Estimates for ideal, clean interfaces

Crystal; Functional; Remark; Ideal work of separation [J m⁻²]
Pm-3m NbIr3(110) on Fm-3m Rb2S(110); surrogate r2SCAN+rVV10; this method failed a lab check: work of separation; 1.52
Ni3C(10-14) [R-3c] grown on SrHg(100) [Pm-3m]; surrogate r2SCAN+rVV10; -; 2.79
LuRh2(110) [Fd-3m] grown on TiSi(110) [Pnma]; surrogate r2SCAN+rVV10; -; 4.55
Pt(110) [Fm-3m] grown on C(111) [Fd-3m]; surrogate r2SCAN+rVV10; this method failed a lab check: work of separation; 4.89
Rh(111) [Fm-3m] grown on CuInS2(101) [I-42d]; surrogate r2SCAN+rVV10; this method failed a lab check: work of separation; 2.2
Al(110) [Fm-3m] grown on Pd3Sn(100) [Pm-3m]; surrogate r2SCAN+rVV10; -; 3.83
Imma BaAg2(011) on Cmcm Nb2B3(010); surrogate r2SCAN+rVV10; -; 1.88
TbMg(110) [Pm-3m] grown on Mo2GaC(10-10) [P6_3/mmc]; surrogate r2SCAN+rVV10; -; 2.2